Neural-network predictions for known or invented materials

Calculations on glassy Zr₀.₅₅La₀.₂₁Nb₀.₁₄Ca₀.₁Ox with ML-r²SCAN (remark: a learned potential made the glass) yield an ε(0) of 23.
Calculations on amorphous Nb81Al15Zn4 oxide with ML-r²SCAN (remark: a learned potential made the glass) yield an ε(0) of 20.
Calculations on amorphous In19As24Te57 with ML-r²SCAN (remark: a learned potential made the glass) yield an ε(0) of 24.
Calculations on glassy As–Te–Se (17 at.% As, 23 at.% Te and 60 at.% Se) with ML-r²SCAN (remark: a learned potential made the glass) yield an ε(0) of 16.
With ML-r²SCAN, we obtain for amorphous S61P24K15 oxide (remark: a learned potential made the glass) an ε(0) of 5.9.
With ML-r²SCAN, we obtain for glassy La₀.₇₄Zr₀.₁₇W₀.₀₉Ox (remark: a learned potential made the glass) an ε(0) of 25.
Calculations on glassy Nb₀.₄₂Te₀.₃₅Ti₀.₂₃Ox with ML-r²SCAN (remark: a learned potential made the glass) yield an ε(0) of 26.
Calculations on amorphous Al58Sr37La5 oxide with ML-r²SCAN (remark: a learned potential made the glass) yield an ε(0) of 11.
Calculations on glassy Si-Ge-O-N (cation ratio Si:Ge = 58:42, N/(N+O) = 0.25) with ML-r²SCAN (remark: a learned potential made the glass) yield an ε(0) of 5.9.
With ML-r²SCAN, we obtain for amorphous Zn83In17 oxide (remark: a learned potential made the glass) an ε(0) of 13.
Calculations on amorphous Ti54Si46 oxynitride with 48% N with ML-r²SCAN (remark: a learned potential made the glass) yield an ε(0) of 17.
With ML-r²SCAN, we obtain for amorphous In56Ti32Ge12 oxide (remark: a learned potential made the glass) an ε(0) of 18.
Calculations on glassy Hf–N (82 at.% Hf and 18 at.% N, 2.268 g/cc) with ML-r²SCAN (remark: a learned potential made the glass) yield an ε(0) of 17.
With ML-r²SCAN, we obtain for glassy Si₀.₇₁Ga₀.₁₈In₀.₁₁Ox (remark: a learned potential made the glass) an ε(0) of 5.5.
With ML-r²SCAN, we obtain for glassy GeTiZrOx (Ge:Ti:Zr = 37:35:28) (remark: a learned potential made the glass) an ε(0) of 16.
With ML-r²SCAN, we obtain for glassy Hf-Al-Sr-Sc-O-N (cation ratio Hf:Al:Sr:Sc = 31:30:20:19, N/(N+O) = 0.25) (remark: a learned potential made the glass) an ε(0) of 15.
Calculations on amorphous Y58Hf28Si14 oxynitride with 13% N with ML-r²SCAN (remark: a learned potential made the glass) yield an ε(0) of 18.
Calculations on amorphous La51Nb35Cu14 oxide with ML-r²SCAN (remark: a learned potential made the glass) yield an ε(0) of 23.
Calculations on glassy Hf-Y-Sr-O-N (cation ratio Hf:Y:Sr = 75:20:5, N/(N+O) = 0.77) with ML-r²SCAN (remark: a learned potential made the glass) yield an ε(0) of 24.
With ML-r²SCAN, we obtain for amorphous Ga54In35Sn11 oxide (remark: a learned potential made the glass) an ε(0) of 14.
Calculations on glassy As–Te–Se–S (16 at.% As, 36 at.% Te, 8 at.% Se and 40 at.% S) with ML-r²SCAN (remark: a learned potential made the glass) yield an ε(0) of 17.
With ML-r²SCAN, we obtain for amorphous B86Na14 oxide (remark: a learned potential made the glass) an ε(0) of 4.5.
Calculations on glassy Zr₀.₇₁Ta₀.₂₃Ti₀.₀₆Ox with ML-r²SCAN (remark: a learned potential made the glass) yield an ε(0) of 23.
With ML-r²SCAN, we obtain for amorphous Zr80Fe20 oxide (remark: a learned potential made the glass) an ε(0) of 23.
Calculations on glassy HfTaTiOx (Hf:Ta:Ti = 89:7:4) with ML-r²SCAN (remark: a learned potential made the glass) yield an ε(0) of 20.
With ML-r²SCAN, we obtain for glassy Hf-Sr-O-N (cation ratio Hf:Sr = 66:34, N/(N+O) = 0.31) (remark: a learned potential made the glass) an ε(0) of 17.
Calculations on glassy Ge₀.₄₃Te₀.₂₃Nb₀.₁₈Hf₀.₁₆Ox with ML-r²SCAN (remark: a learned potential made the glass) yield an ε(0) of 13.
Calculations on glassy AlGeOx (Al:Ge = 90:10) with ML-r²SCAN (remark: a learned potential made the glass) yield an ε(0) of 9.
With ML-r²SCAN, we obtain for amorphous Ni65Sr35 oxide (remark: a learned potential made the glass) an ε(0) of 13.
Calculations on glassy Hf₀.₆₂Si₀.₁₉Ta₀.₁₉Ox with ML-r²SCAN (remark: a learned potential made the glass) yield an ε(0) of 15.
Calculations on amorphous Si57Ca43 oxynitride with 55% N with ML-r²SCAN (remark: a learned potential made the glass) yield an ε(0) of 11.
Calculations on amorphous Si57Al21Ti14Mg8 oxide with ML-r²SCAN (remark: a learned potential made the glass) yield an ε(0) of 6.2.